# A fitted model's guesses for real and hypothetical materials (not simulated directly)

ML-r2SCAN+rVV10 with HSE06 band edges run on Fm-3m RbBr(100) on R3c BiAlO3(11-20) finished: ΔEv (RbBr relative to BiAlO₃) = 0.00 eV
ML-r2SCAN+rVV10 with HSE06 band edges run on K₃AuO (110) (Pm3̄m) on BaMgF₄ (010) (Cmc2₁), lattice match 2 finished: ΔEv (K₃AuO relative to BaMgF₄) = 6.31 eV
ML-r2SCAN+rVV10 with HSE06 band edges run on PtP₂ (110) (Pa3̄) on BaSnO₃ (110) (Pm3̄m) finished: ΔEv (PtP₂ relative to BaSnO₃) = 2.21 eV
ML-r2SCAN+rVV10 with HSE06 band edges run on Imma Zn2SnO4(100) [spinel (110)] on F-43m InAs(111)A finished: ΔEv (Zn₂SnO₄ relative to InAs) = -2.20 eV
ML-r2SCAN+rVV10 with HSE06 band edges run on Fm-3m Li2S(110) on I-42d ZnSnAs2(100) finished: ΔEv (Li₂S relative to ZnSnAs₂) = -1.93 eV
ML-r2SCAN+rVV10 with HSE06 band edges run on P21/c As2Se3(010) on Cmcm CaPtO3(010) finished: ΔEv (As₂Se₃ relative to CaPtO₃) = 0.04 eV
ML-r2SCAN+rVV10 with HSE06 band edges run on F-43m ZnSe(110) on Cc Cu2SiS3(010) finished: ΔEv (ZnSe relative to Cu₂SiS₃) = -0.59 eV
ML-r2SCAN+rVV10 with HSE06 band edges run on Ba₃P₁₄ (011) (P2₁/c) on Ag₂BaGeS₄ (100) (I4̄2m) finished: ΔEv (Ba₃P₁₄ relative to Ag₂BaGeS₄) = -0.65 eV